# Properties predicted by machine learning (not first-principles results)

When amorphous Zr47Hf45Ge8 oxide is calculated with ML-r²SCAN with HSE06's shift (remark: a learned potential made the glass; this method failed a lab check), the estimated Tauc gap is 5.19 eV.
When amorphous Si4S35Ga61 is calculated with ML-r²SCAN with HSE06's shift (remark: a learned potential made the glass; this method failed a lab check), the estimated Tauc gap is 1.20 eV.
When glassy S0.75Ti0.13Hf0.12 is calculated with ML-r²SCAN with HSE06's shift (remark: a learned potential made the glass; this method failed a lab check), the estimated Tauc gap is 1.93 eV.
When amorphous Si70Ga15B8Zr7 oxynitride with 43% N is calculated with ML-r²SCAN with HSE06's shift (remark: a learned potential made the glass; this method failed a lab check), the estimated Tauc gap is 4.06 eV.
We ran ML-r²SCAN with HSE06's shift on glassy germanium calcium oxynitride (Ca/(Ge+Ca) = 0.09, N/(N+O) = 0.39) (remark: a learned potential made the glass; this method failed a lab check) and found that its estimated Tauc gap is 3.46 eV.
We ran ML-r²SCAN with HSE06's shift on amorphous Si80Ba20 oxynitride with 20% N (remark: a learned potential made the glass; this method failed a lab check) and found that its estimated Tauc gap is 5.43 eV.
We ran ML-r²SCAN with HSE06's shift on glassy Ta0.65Lu0.19Hf0.16O2.23 (remark: a learned potential made the glass; this method failed a lab check) and found that its estimated Tauc gap is 4.79 eV.
When glassy Ta0.45Ge0.3Zr0.19B0.06O2.19 is calculated with ML-r²SCAN with HSE06's shift (remark: a learned potential made the glass; this method failed a lab check), the estimated Tauc gap is 4.98 eV.
We ran ML-r²SCAN with HSE06's shift on amorphous Ge37Se42Te21 (remark: a learned potential made the glass; this method failed a lab check) and found that its estimated Tauc gap is 0.91 eV.
When amorphous As9Si56S35 is calculated with ML-r²SCAN with HSE06's shift (remark: a learned potential made the glass; this method failed a lab check), the estimated Tauc gap is 1.80 eV.
We ran ML-r²SCAN with HSE06's shift on amorphous Co43Sr34Hf23 oxide (remark: a learned potential made the glass; this method failed a lab check) and found that its estimated Tauc gap is 4.17 eV.
We ran ML-r²SCAN with HSE06's shift on glassy lanthanum germanium zirconium oxynitride (Ge/(La+Ge+Zr) = 0.34, Zr/(La+Ge+Zr) = 0.26, N/(N+O) = 0.39) (remark: a learned potential made the glass; this method failed a lab check) and found that its estimated Tauc gap is 3.42 eV.